Calculated results with some random noise added

## monoclinic ZrO2, interstitial O beside Hf substituting for Zr
approximate HSE06 results
reaction energy gain for Hf_Zr(0) + O_i(+2) → Hf_Zr–O_i(+2): -0.26 eV

## diamond cubic Si in Fd-3m, nearest-neighbour pair of Sb occupying one Si site and Te at a site normally held by Si
approximate HSE06 results
energy lowering upon pairing, Sb_Si(+1) + Te_Si(0) → Sb_Si–Te_Si(+1): 0.4 eV

## wurtzite AlN, 1NN complex of C on the N sublattice with one Zn atom in place of a host Al atom
approximate HSE06 results
remark: C_N–Zn_Al(+3) has rearranged away from the named sites
binding energy (positive if they attract) (C_N(+3) + Zn_Al(0) → C_N–Zn_Al(+3)): 3.69 eV

## α-Al2O3, N substituting for O and the Ge_Al substitutional defect on neighbouring sites
approximate HSE06 results
complex binding energy, Ge_Al(-1) + N_O(-1) → Ge_Al–N_O(-2): -0.39 eV

## β-Ga2O3, Ca atom occupying a Ga site next to an extra, interstitial H atom
approximate HSE06 results
binding energy with the Fermi level at the host's own trapped hole's level: 0.22 eV

## polar orthorhombic HfO2, nearest-neighbour configuration of La substituting for Hf and Si occupying one Hf site
approximate HSE06 results
remark: the host may rearrange around La_Hf–Si_Hf(+1)
binding energy for La_Hf(0) + Si_Hf(+1) → La_Hf–Si_Hf(+1): 0.36 eV

## 4H-SiC, substitutional B on the C sublattice next to a C atom at an interstitial site
approximate HSE06 results
remark: B_C–C_i(+2) has rearranged away from the named sites
binding energy of the +2 complex: 4.17 eV

## zinc-blende SiGe in F-43m, F_i-H_i complex, an ordered alloy
approximate HSE06 results
remark: F_i can rearrange into a lower defect
binding energy in the neutral charge state: 2.32 eV

## cubic BN, Si-on-B substitution immediately neighbouring Mg substituting for B
approximate HSE06 results
binding energy, neutral complex from neutral partners: 6.3 eV

## low quartz (SiO2), As substituting for Si next to interstitial H
approximate HSE06 results
remark: As_Si–H_i(+2) is lower with its parts further apart
complex binding energy, As_Si(+1) + H_i(+1) → As_Si–H_i(+2): -1.19 eV

## hafnon, HfSiO4, F_O-V_O complex
approximate HSE06 results
reaction energy gain for F_O(+1) + v_O(0) → F_O–v_O(+1): 0.68 eV

## germanium, H_i defect as a nearest neighbour of the B-on-Ge substitution
approximate HSE06 results
reaction energy gain for B_Ge(-1) + H_i(+1) → B_Ge–H_i(0): 0.96 eV

## diamond (C), nearest-neighbour pair of one H atom in an interstitial position and the H_i defect
approximate HSE06 results
binding energy for all-neutral constituents: 2.84 eV

## HfZrO4 in Pc, Ga_Hf-Ga_Hf pair, an ordered alloy
approximate HSE06 results
remark: some electrons of Ga_Hf–Ga_Hf(-4) may be the host's own; some electrons of Ga_Hf(-3) may be the host's own; the host may rearrange around Ga_Hf(-3)
binding energy associated with Ga_Hf(-3) + Ga_Hf(-1) → Ga_Hf–Ga_Hf(-4): 0.2 eV

## bulk 2H-MoS2, F_S-V_S complex
approximate HSE06 results
fixed-charge binding energy for F_S(0) + v_S(-1) → F_S–v_S(-1): -0.08 eV

## zinc-blende AlAs, nearest-neighbor pair of C at an As site and a Be atom occupying an Al site
approximate HSE06 results
energy gain upon Be_Al(-1) + C_As(-1) + h⁺ → Be_Al–C_As(-1): -0.51 eV

## rhombohedral LaAlO3, vacancy on the La sublattice paired with N occupying one O site at nearest-neighbour distance
approximate HSE06 results
fixed-charge binding energy for N_O(+3) + v_La(0) → N_O–v_La(+3): 4.38 eV

## wurtzite GaN, Al_Ga-Cd_Ga complex
approximate HSE06 results
equilibrium binding energy at the conduction band's bottom: 0.32 eV

## rutile GeO2, vacant Ge site beside a Sb atom occupying a Ge site
approximate HSE06 results
remark: the host may rearrange around Sb_Ge–v_Ge(+3); a lower state of Sb_Ge–v_Ge(+3) may be missing; v_Ge(0) can rearrange into a lower defect; the host may rearrange around v_Ge(0); v_Ge can rearrange into a lower defect
binding energy (positive if they attract) (Sb_Ge(+1) + v_Ge(0) + 2 h⁺ → Sb_Ge–v_Ge(+3)): 1.22 eV

## cubic Y2O3 in Ia-3, Si occupying one Y site with a single Ca atom replacing Y as its nearest neighbour
approximate HSE06 results
binding energy associated with Ca_Y(-1) + Si_Y(+1) → Ca_Y–Si_Y(0): 0.45 eV

## rutile SnO2, complex of antimony on the tin site and zinc replacing a tin atom
approximate HSE06 results
binding energy (positive if they attract) (Sb_Sn(+1) + Zn_Sn(+1) → Sb_Sn–Zn_Sn(+2)): -0.25 eV

## zinc-blende GaP, S atom occupying a P site next to a vacant P site
approximate HSE06 results
remark: S_P–v_P(-1) can rearrange into a lower defect; the host may rearrange around S_P–v_P(-1); S_P–v_P can rearrange into a lower defect; v_P can rearrange into a lower defect
stabilization energy of the pair in S_P(+1) + v_P(-2) → S_P–v_P(-1): 1.28 eV

## wurtzite ZnO, 1NN complex of interstitial Li with a single N atom replacing O
approximate HSE06 results
binding energy (attraction positive) for N_O(0) + Li_i(+1) → N_O–Li_i(+1): 0.22 eV

## bixbyite In2O3 in Ia-3, Mg on In's site next to Mg on In's site
approximate HSE06 results
binding energy (positive if they attract) (Fermi level at mid-gap): 0.34 eV